All results below come from a machine-learned surrogate that estimates what the named method would give; none is a calculation or measurement. Some random noise has been added.

The pair binding strength (energy by which the neutral pair lies below its separate neutral constituents) that ML-HSE06 assigns to the O monovacancy with Ba at a site normally held by Al as its nearest neighbour in Al2O3 (R-3c) is 6.8 eV.
Estimated defect binding energy (pair and separate parts all uncharged, positive means bound) for the first-neighbour pair formed by interstitial Ag and one Sc atom in an interstitial position in α-Al2O3 (ML-HSE06): 0.8 eV.
For a complex of a single Sc adatom and C at a site normally held by S at nearest-neighbour separation in monolayer MoS2, the ML-HSE06 defect binding energy (pair and separate parts all uncharged, positive means bound) is 3.5 eV.
In ML-HSE06, the pair binding strength (energy by which the neutral pair lies below its separate neutral constituents) associated with the nearest-neighbour configuration of the V_As defect and Cl substituting for As in zinc-blende GaAs is 1.9 eV.
Method: ML-HSE06; property: neutral-state binding energy; structure: Na at a site normally held by Sr paired with one Nb atom in an interstitial position at nearest-neighbour distance in tetragonal SrTiO3; value: 5.2 eV.
In ML-HSE06, the binding energy (separated minus paired, all defects neutral) associated with polar orthorhombic HfO2 with substitutional Ru on the Hf site sitting right next to one Ru atom in an interstitial position is 5.7 eV.
The defect-pair binding energy that ML-HSE06 assigns to the defect formed when a single Se vacancy captures Fe at an interstitial site in WSe2 (P63/mmc) (remark: all defects neutral) is 2.11 eV.
Checked the ML-HSE06 defect-pair binding energy (all species neutral, positive for attraction) for the 1NN complex of a single La atom replacing Ga with the O_P substitutional defect in GaP (F-43m) and got 2.2 eV.
The ML-HSE06 prediction for the pair binding strength (energy by which the neutral pair lies below its separate neutral constituents) of a single H interstitial immediately neighbouring the Au_Al substitutional defect in rhombohedral LaAlO3 is about 4.5 eV.
